The numbers that follow are not calculations or measurements: all are machine-learned estimates of what the specified method would give. Some random noise has been added.

For reference, the surrogate r2SCAN segregation energy per dopant atom for the Sc_i defect at the Si(110) face beneath a layer of CoSi2 (remark: an idealized interface) is -2.4 eV.
Surrogate r2SCAN | P substituting for Si located at the SiGe(110)/RhGe boundary (remark: an idealized interface) | segregation energy (minimum dopant energy over interface sites minus its energy within the semiconductor) | -0.9 eV
The predicted segregation energy per atom (most stable interface position minus a position inside the semiconductor) for amorphous Al0.6Si0.4O1.7 on Si(001) with one Ti atom in an interstitial position at the interface (remark: an idealized interface; a learned potential made the glass), using surrogate r2SCAN, is 0.10 eV.
This section concerns an interface between Y and SiGe(001) containing the Ni_i defect (remark: an idealized interface), whose energy of segregation (dopant at the optimal interface site minus dopant in the semiconductor) in surrogate r2SCAN is -1.96 eV.
With surrogate r2SCAN, the bulk-to-interface segregation energy for substitutional Sn where amorphous Al0.7Ca0.3O1.35 meets SiGe3(001) (remark: an idealized interface; a learned potential made the glass) is -0.4 eV.
The best-site segregation energy for one Ag atom in an interstitial position at the Hf2Pd (relaxed from COD 1522586)/Si(001) interface (remark: an idealized interface), according to surrogate r2SCAN, is -2.7 eV.
For reference, the surrogate r2SCAN best-site segregation energy (interface minus semiconductor interior) for an interstitial W atom at the plane of contact between Cu (fcc) and Si(110) (remark: an idealized interface) is -1.7 eV.
According to surrogate r2SCAN, the segregation energy for S at an interstitial site at the interface between amorphous Dy0.6Hf0.4O1.7 and SiGe3(001) (remark: an idealized interface; a learned potential made the glass) equals about -2.6 eV.
For the interface segregation energy (referenced to the dopant inside the semiconductor, negative if the best interface site attracts it) of the amorphous SrO/SiGe(001) interface with an interstitial C atom (remark: an idealized interface; a learned potential made the glass), surrogate r2SCAN yields about -0.24 eV.
Next is the Sc interstitial at the SiGe(001) face beneath a layer of Er5Si3 (remark: an idealized interface), where surrogate r2SCAN puts the minimum segregation energy (interface minus semiconductor interior, at the most favourable site) at -2.91 eV.
The entry for Li at an interstitial site at an interface site in the Y5Ge3 (Mn5Si3 type)/Si(001) stack (remark: an idealized interface) records the surrogate r2SCAN minimum segregation energy (interface minus semiconductor interior, at the most favourable site) as 0.13 eV.
The surrogate r2SCAN value of the energy of segregation (dopant at the optimal interface site minus dopant in the semiconductor) for the HfGe/Si(001) interface with an extra Sc atom between lattice sites (remark: an idealized interface) is about -3.2 eV.
Our surrogate r2SCAN estimate of the interfacial segregation energy (energy at the preferred interface site, taking the semiconductor interior as zero) for an extra Co atom between lattice sites at an interface site in the amorphous Tm0.9Zn0.1O1.45/Ge(001) stack (remark: an idealized interface; a learned potential made the glass) is -3.5 eV.
